a-Hf₀.₇₃Lu₀.₂₇O₁.₄₇₅N₀.₂₆ was studied in ML-r²SCAN+rVV10 (remark: a learned potential made the glass), where its energy of formation ΔEf equals -3.43 eV per atom.

Within ML-r2SCAN, Y₂IrAl₃ (space group #25) is found to have an estimated energy band gap of 0.00 eV.

Within ML-r2SCAN, the (11-20) surface of Li6WO6 (space group R-3) is found to have a specific surface energy of 0.67 J/m2.

Within ML-r²SCAN+rVV10 with HSE06 band edges, Fe at the Zn position in ZnMoTeO₆ (space group #18) (remark: further charges may be stable) is found to have a (+/0) CTL above the VBM of 2.56 eV.

Within ML-r2SCAN, the (01-12) BaGeN₂ surface (space group #166) is found to have an ionization potential (IP) of 2.69 eV.

I4/mmm Ba2ZnN2(001) on R-3m NaYS2(10-14) was studied in ML-r²SCAN+rVV10 with HSE06 band edges, where its valence-band offset (film minus the substrate) equals 0.87 eV.

Within ML-r²SCAN+rVV10 with HSE06 band edges, R3m CsGeI3(11-20) on Pm-3m GeHfO3(110), fit 2 is found to have a valence-band offset (film minus the substrate) of 0.89 eV.

A neutral vacancy on the O sublattice in CeSiO₄ (space group #1) (O-rich) was studied in ML-r2SCAN, where its E_f equals 2.83 eV.

Within ML-r2SCAN, Nb₃NiSi₂ (space group #229) is found to have a bulk modulus B of 203 GPa.

Within ML-r2SCAN, ZrRh₃ in contact with O-terminated diamond(111) is found to have an interfacial energy γ of -3.42 J/m2.

Within ML-r2SCAN, the (151) Zr₂InN surface (space group #63) is found to have a specific surface energy of 1.49 J/m2.

Li₃Ni₅OF₁₁ (space group #1) was studied in ML-r²SCAN+U and HSE06, where its static relative permittivity equals 5.93.